Rough figures, taken from calculations and perturbed at random.

Approximate r2SCAN meta-GGA lowest obtained energy ΔE_min at 4.37 Å defect spacing and charge -1, measured from the closest-pair configuration for a Ca–Ga defect pair (Ca_Al–Ga_Al) in AlN: about -0.15 eV.
This section concerns C migration by the interstitial mechanism in SiGe (F-43m, ordered zinc-blende, charge 0), whose migration barrier for 3D diffusion in approximate HSE06 hybrid DFT is 0.73 eV.
For a Mg–Y defect pair (Mg_Ti–Y_Ti) in anatase (TiO₂), approximate HSE06 hybrid DFT gives the charge-state transition level (−3/−1) referenced to the VBM as about 1.06 eV.
At the approximate r2SCAN meta-GGA level, the ideal work of separation with unrelaxed surfaces for crystalline ReTa deposited on a-ZrO₂, with 4.5 O/nm² at the interface (remark: a learned potential made the glass) is about 4.04 J m-2.
Approximate HSE06 hybrid DFT puts the binding energy Eb (Na_Ca⁻¹ + O_F⁺¹ → (Na_Ca-O_F)⁰, energy released on pairing) for a Na–O defect pair (Na_Ca–O_F) in fluorite CaF₂ (remark: the host may rearrange around Na_Ca–O_F(0); the host may rearrange around O_F(+1)) at about 0.41 eV.
Property: site energy w.r.t. the main interface site (substituting for Ge, 1st Si₀.₅Ge₀.₅ atomic layer); system: Sb_Ge or Sb_Si at the Si₀.₅Ge₀.₅/Si(110) interface (1.19×10¹⁴ per cm²) (remark: the alloy is an ordered stand-in); approximate HSE06 hybrid DFT value: about -0.04 eV.
The entry for crystalline VWN₂ deposited on a-HfO₂, with 2 O/nm² at the interface (remark: a learned potential made the glass; doubtful) records the approximate r2SCAN with HSE06 band edges p-type Schottky barrier as 3.8 eV.
This section concerns a-Hf₀.₆Si₀.₄O₁.₇₁N₀.₁₉ in contact with 4H-SiC (remark: a learned potential made the glass), whose valence band offset (barrier for holes) in approximate r2SCAN with hybrid band edges is 2.02 eV.
